# Surrogate-model predictions

[an ML model of a dielectric-dependent hybrid with spin–orbit coupling] LaSc0.75In0.25O3/LaAl0.25Sc0.75O3 on SrTiO3(001) (remark: this method failed a lab check): valence band lineup (LaSc0.75In0.25O3 measured from LaAl0.25Sc0.75O3) = 0.00 eV
[ML-r²SCAN+rVV10] Ag3CrSe4 in P-43m, No. 215: ΔHf = -0.19 eV atom⁻¹
[ML-r²SCAN and r²SCAN+rVV10] cubic perovskite RbYbCl3: clamped-ion dielectric permittivity ε(∞) = 3.12
[ML-r²SCAN+rVV10] P63/mmc Mg(0001) on P4/mmm K2PdCl4(100) (remark: this method failed a lab check): work of separation per unit area = 0.35 J/m2
[ML-r²SCAN+U and HSE06] Co2AlO4 in Imma, No. 74: static dielectric constant κ = 8.7
[ML-r²SCAN] TiCu2Pd in P4/mmm, (212) surface: work function = 4.30 eV
[ML-r²SCAN with HSE06 band edges] Pt3Zn on SiGe(001) (remark: this method failed a lab check): electron barrier height = 0.82 eV
[ML-r²SCAN+rVV10] C4H6N11NaO2 in C2/c: estimated energy band gap = 3.65 eV
[ML-HSE06 with spin–orbit coupling] GaAsP (P fraction 0.125)/InGaAs (In fraction 0.3125), coherently strained to (001)-oriented GaAs0.9375P0.0625 (remark: this method failed a lab check): valence band lineup (GaAs0.875P0.125 measured from In0.3125Ga0.6875As) = -0.19 eV
[ML-r²SCAN] WFe2RhAs2 in Pmn21, No. 31: compression modulus = 162 GPa
[ML-r²SCAN+U] Sn2LaWO6 in C2/m: conduction-band effective mass = 0.96 m_0
[ML-r²SCAN+rVV10 with HSE06 band edges] Pnma Co2Si(001) on C2/m HgCdO2(100) (remark: this method failed a lab check): electron barrier height = 0.10 eV
[ML-r²SCAN] V in Im-3m, No. 229, isolated Zr solute atom: solution energy E_sol (elemental solute reference) = 1.18 eV
[ML-r²SCAN] PbMgF6 in R-3, No. 148: estimated energy band gap = 4.01 eV
[ML-HSE] (001)-oriented Mg2Ge3O8 surface in C2/m, No. 12, from the bulk band edges: IP = 8.33 eV
[ML-r²SCAN] NiCu2Al3 in P-3m1, No. 164: electron-phonon resistivity at 300 K = 6.3 μΩ-cm
[ML-r²SCAN+rVV10 with HSE06 band edges] RbAsS2 in P-1, Ba on Rb's site, in the growth that favours it most (remark: further charges may be stable): defect formation energy E^f for a mid-gap Fermi level = 0.60 eV
[ML-r²SCAN] LaRu2SiN in Cmcm: plasma frequency = 3.19 eV
[ML-r²SCAN] Sr5Hf4NiAg2P2 in Pmmm, No. 47: estimated energy band gap = 0.00 eV
[ML-r²SCAN] TiNbCr3Bi in Cmmm, No. 65: compression modulus = 93 GPa
[ML-RPBE] (001)-oriented YCu2Zn4 surface in I4/mmm, No. 139: hydrogen adsorption energy calculated with the RPBE functional = -0.19 eV
[ML-r²SCAN] Ni, isolated Pd solute atom: solution energy E_sol (elemental solute reference) = 0.34 eV
[ML-r²SCAN] a-Te0.14S0.86 (remark: a learned potential made the glass): ε(0) = 7.49
[ML-r²SCAN+rVV10] R-3m PdCoO2(0001) on P-3m1 CaMg2As2(0001) (remark: this method failed a lab check): work of separation per unit area = 2.88 J/m2
[ML-r²SCAN with HSE06's shift] a-W0.57La0.23Ge0.2O2.46 (remark: a learned potential made the glass; this method failed a lab check): estimated Tauc gap = 4.37 eV
[ML-r²SCAN] SrLa12Pt2O25 in R-3: hole effective mass mh* = 10.4 m_0
[ML-r²SCAN] HfPt on amorphous HfO2 (remark: a learned potential made the glass; this method failed a lab check): effective work function = 3.62 eV
[ML-r²SCAN] Al0.78Ga0.05B0.17 metallic glass (remark: a learned potential made the glass; the modulus is about 15% above a fully relaxed glass's): Young's modulus (Y) = 93 GPa
[ML-r²SCAN] SrAg3Au2 in P6/mmm, No. 191: plasma frequency = 6.13 eV
[ML-r²SCAN] Ag in P63/mmc, No. 194, isolated Au solute atom: solution energy E_sol (elemental solute reference) = -0.05 eV
[ML-r²SCAN with HSE06 band edges] RhSn2 on an AlSb(001) substrate (remark: this method failed a lab check): electron barrier height = 0.95 eV
[ML-r²SCAN and r²SCAN+rVV10] SrBi2Nb2O9 in Cmc21, No. 36: static dielectric constant κ = 72